Estimates, from a fitted model

Each compound, then its ML-estimated band gap [eV]
Hg₃PS₄Br (space group P6₃mc, no. 186): 2.6
Zn₀.₉₂Cd₀.₀₈GeN₂: 3.0
Sr₁.₂Ba₀.₈ZnTeO₆: 4.0
Hf₁.₅Zr₀.₅O₃: 1.1
TbAsSO6: 5.3
CoAlO(AsO₃): 3.2
Cs2ZrAu3O12: 2.4
Li₂ZnSn₀.₀₂Ge₀.₉₈Se₄: 2.1
Sb₂Se₂.₇₂S₀.₂₈: 1.2
RbTb₂Ag₃Te₄.₉₇S₀.₀₃: 1.2
LaBa₄Ge₃PS₁₃ (space group P2₁/c, no. 14): 2.8
Nd₂Ga₄As₃P₃: 0.71
LaBr2.4I0.6 (space group P63/m): 4.8
LiZr2As3O12: 5.1
CsErCdSe₃: 2.5
Cu0.1Ag0.9Mg2GaSe4: 2.4